compound & symmetry & theory & m$_{dh}$* [m_0] \\
\hline
yttrium tantalum nitride YTa$_3$N$_6$ & No. 11 & ML-r2SCAN meta-GGA & 1.42 \\
rubidium cadmium tin chloride Rb$_3$Cd$_2$SnCl$_9$ & No. 62 & ML-r²SCAN+rVV10 & 2.74 \\